ML estimates for real and hypothetical materials (not calculations):

formula; space group; case; theory; remark; result
hexagonal CaAl2O4; -; -; ML-r2SCAN meta-GGA; -; average LTC at 300 K excluding isotope scattering, from r2SCAN Boltzmann transport calculations 2.30 W m-1 K-1
La2O2Se(0001) [P-3m1] with a TiAlN2(001) [P4/mmm] [rock salt (100)] overlayer; -; -; ML-r²SCAN+rVV10 with HSE06 band edges; this method failed a lab check; Ec − EF at the interface 0.39 eV
Hf4CuSi4/GaN(10-10) Schottky junction; -; -; ML-r²SCAN with HSE06 band edges; this method failed a lab check; Ec − EF at the interface 0.63 eV
Cu2AlBS4; I-4; -; ML-HSE06 hybrid DFT; -; predicted band gap 3.02 eV
Li3BS3; Pnma; As_S center; ML-r²SCAN with HSE06 band edges; further charges may be stable; (+/0) thermodynamic transition level above the valence band edge 1.27 eV
YCo2P2; P4/nmm; -; ML-r2SCAN meta-GGA; -; formation enthalpy -1.02 eV atom⁻¹
SrGa3Ag9Pd; R3; -; ML-r2SCAN meta-GGA; -; intrinsic resistivity at 300 K 22.0 μΩ cm
Ir(111) on top of MgWO4(010); -; -; ML-r²SCAN+rVV10; this method failed a lab check; work of separation 0.82 J/m²
YAu/Ge(110) Schottky junction; -; -; ML-r²SCAN with HSE06 band edges; this method failed a lab check; Ec − EF at the interface 0.48 eV
In0.125Al0.8125Ga0.0625As0.125P0.875/AlAsSb (18.75% Sb) heterojunction, coherently strained to (110)-oriented Ge; -; -; ML-HSE06 + spin-orbit coupling; this method failed a lab check; conduction band discontinuity ΔEc (positive if higher in AlAs0.8125Sb0.1875) -0.01 eV
Sc2Zr3S9; R-3m; -; ML-r²SCAN+rVV10 and PBEsol+U; -; ε(0) 30.0
ZrNbTl; P-62m; -; ML-PBEsol + spin-orbit coupling; -; intrinsic resistivity at 300 K 74 μΩ cm